Estimated by a model fitted to DFT

crystal, space group, case, functional, result
tetragonal GeO2, -, Cu on Ge's site next to P on O's site, surrogate HSE06, "complex binding energy, Cu_Ge(-2) + P_O(-1) → Cu_Ge–P_O(-3) 0.77 eV"
HfO2, Pca21, complex of one B atom in place of a host Hf atom and substitutional Lu on the Hf site at nearest-neighbour separation, ML-HSE06, neutral binding energy 1.23 eV
wurtzite GaN, -, extra F atom between lattice sites and Lu occupying one Ga site side by side, ML-estimated HSE06, pair binding energy (Lu_Ga(0) + F_i(0) → Lu_Ga–F_i(0)) 0.68 eV
wurtzite AlN, P63mc, single Y atom replacing Al and a single Be interstitial on neighbouring sites, ML-estimated HSE06, stabilization energy of the pair in Y_Al(0) + Be_i(0) → Y_Al–Be_i(0) 0.46 eV
α-quartz SiO2, P3221, O on Si's site next to interstitial Li, ML-HSE06, binding energy (positive if they attract) (O_Si(-1) + Li_i(+1) → O_Si–Li_i(0)) 2.84 eV
HfSiO4, I41/amd, As substituting for Hf next to the Hf vacancy, ML-HSE06, binding energy at E_F = the valence band's top -0.58 eV
3C-SiC, F-43m, B on C's site next to interstitial O, ML-predicted HSE06, binding energy (positive if they attract) (B_C(0) + O_i(0) → B_C–O_i(0)) 1.55 eV
β-Ga2O3, -, Mg_Ga-Ga_i pair, ML-HSE06, association energy for Mg_Ga(-1) + Ga_i(+3) → Mg_Ga–Ga_i(+2) 2 eV
zinc-blende SiGe, -, "interstitial Cu and O at an interstitial site side by side, an ordered alloy", ML-predicted HSE06, binding energy (positive if they attract) (Fermi level at the valence band's top) 0.33 eV
rhombohedral LaAlO3, -, B on La's site next to Ge on La's site, ML-estimated HSE06, binding energy for B_La(-2) + Ge_La(-3) → B_La–Ge_La(-5) 0.51 eV
orthorhombic Si2N2O, -, In-on-Si substitution and one Be atom in an interstitial position side by side, estimated HSE06, energy gain upon In_Si(-1) + Be_i(+2) → In_Si–Be_i(+1) 2.23 eV
zinc-blende ZnSe, F-43m, substitutional N on the Se sublattice beside Mg replacing a Zn atom, ML-predicted HSE06, fixed-charge binding energy for Mg_Zn(0) + N_Se(-1) → Mg_Zn–N_Se(-1) 0.4 eV
wurtzite BeO, -, Nb substituting for Be paired with the Be monovacancy at nearest-neighbour distance, ML-estimated HSE06, defect-pair binding energy for Nb_Be(+3) + v_Be(-1) → Nb_Be–v_Be(+2) 2.45 eV
diamond cubic Si, -, interstitial C next to the Pd_Si substitutional defect, ML-estimated HSE06, binding energy for E_F pinned at the conduction band's bottom 1.58 eV
rutile SnO2, -, Si_O substitutional defect in the first coordination shell of S occupying one O site, ML-HSE06, defect-pair binding energy for S_O(+2) + Si_O(+4) → S_O–Si_O(+6) 0.22 eV
bixbyite Y2O3, -, Fe-on-Y substitution paired with N occupying one O site at nearest-neighbour distance, ML-HSE06, binding energy (positive if they attract) (Fe_Y(+1) + N_O(+4) → Fe_Y–N_O(+5)) 0.49 eV
cubic GaAs, -, S replacing an As atom beside Mo replacing a Ga atom, ML-estimated HSE06, association energy for Mo_Ga(0) + S_As(+1) → Mo_Ga–S_As(+1) 0.34 eV
bixbyite In2O3, -, N on the O site paired with a Re_In substitution, ML-HSE06, binding energy (positive if they attract) (N_O(0) + Re_In(+3) → N_O–Re_In(+3)) 1.97 eV
diamond-cubic Ge, Fd-3m, N atom at an interstitial site beside B replacing a Ge atom, estimated HSE06, binding energy (positive if they attract) (B_Ge(-1) + N_i(+1) → B_Ge–N_i(0)) 1.07 eV
cubic diamond (C), -, P substituting for C next to the N_i defect, ML-estimated HSE06, "binding energy, neutral complex from neutral partners 3.33 eV"
m-ZrO2, -, Ga on O's site next to N on O's site, surrogate HSE06, charge-neutral pair binding energy 2.93 eV
antiferrodistortive SrTiO3, -, 1NN complex of Sc on the Sr sublattice with the W-on-Ti substitution, ML-estimated HSE06, binding energy associated with Sc_Sr(+1) + W_Ti(+2) → Sc_Sr–W_Ti(+3) 0.02 eV
InGaZnO4, P2/m, "Li on Zn's site next to Sc on Zn's site, an ordered alloy", surrogate HSE06, binding energy with pair and constituents neutral 2.88 eV
2H-WS2, P63/mmc, P occupying one S site and As occupying one W site side by side, estimated HSE06, charge-conserving binding energy for As_W(-1) + P_S(-1) → As_W–P_S(-2) -0.53 eV
zinc-blende GaSb, -, C substituting for Sb paired with Ga on the Sb sublattice at nearest-neighbour distance, estimated HSE06, reaction energy gain for C_Sb(-1) + Ga_Sb(-1) → C_Sb–Ga_Sb(-2) -0.12 eV
2H-WSe2, P63/mmc, single Zn atom replacing W paired with Ti substituting for W at nearest-neighbour distance, ML-predicted HSE06, "complex binding energy, Ti_W(-1) + Zn_W(-2) → Ti_W–Zn_W(-3) -0.57 eV"
zinc-blende BAs, -, Cl_i-K_i complex, estimated HSE06, binding energy of the complex formed via Cl_i(0) + K_i(+1) → Cl_i–K_i(+1) 0.46 eV
β-Si3N4, -, As_N-V_Si complex, estimated HSE06, charge-neutral pair binding energy 6.5 eV
anatase TiO2, I41/amd, Ga at an O site paired with Ge substituting for Ti, ML-HSE06, binding energy of the neutral pair 0.57 eV
alpha-Al2O3, -, copper interstitial defect neighboring a vanadium interstitial defect, estimated HSE06 hybrid DFT, binding energy (positive if they attract) (Cu_i(+1) + vanadium_i(+1) → Cu_i–vanadium_i(+2)) 0.3 eV
HfZrO4, Pc, "substitutional W on the Hf sublattice beside a Mn atom occupying a Hf site, an ordered alloy", estimated HSE06, binding energy when E_F lies at the conduction band's bottom -1.17 eV
B4 ZnO, -, first-neighbour pair formed by one Cu atom in an interstitial position and P occupying one O site, ML-estimated HSE06, "binding energy, neutral complex from neutral partners 2.11 eV"